Estimated by a model fitted to DFT

Formula; Symmetry; Case; Functional; Result
cubic carbon; Fd-3m; substitutional In neighboring substitutional Te; surrogate HSE06; pair binding energy for In_{C}^× + Te_{C}^•• -> (In_{C}-Te_{C})^•• (energy released on pairing) 0.96 eV
c-boron nitride; -; Hf-on-B substitution neighboring a Li interstitial defect; ML-HSE06; pair binding energy for Hf_{B}^• + Li_{i}^• -> (Hf_{B}-Li_{i})^•• (energy released on pairing) -0.2 eV
cubic diindium trioxide; -; As-on-O substitution neighboring a native O interstitial; ML-estimated HSE06; pair binding energy for neutral pair from neutral constituents (energy released on pairing) 1.74 eV
θ-aluminum(III) oxide; -; Ca-on-Al substitution neighboring a N interstitial defect; ML-predicted HSE06; pair binding energy for Ca_{Al}^× + N_{i}^• -> (Ca_{Al}-N_{i})^• (energy released on pairing) 1.44 eV